1. Cd0.875Zn0.125Te/Mg0.875Cd0.125Te, strained to GaSb (110): ML-HSE06 with spin–orbit coupling (remark: this method failed a lab check) CBO (Cd0.125Mg0.875Te relative to Zn0.125Cd0.875Te) 0.65 eV
2. InAs0.9375Sb0.0625/In0.25Al0.75As0.1875Sb0.8125 on InP(001): ML-HSE06 with spin–orbit coupling (remark: this method failed a lab check) CBO (In0.25Al0.75As0.1875Sb0.8125 relative to InAs0.9375Sb0.0625) 1.08 eV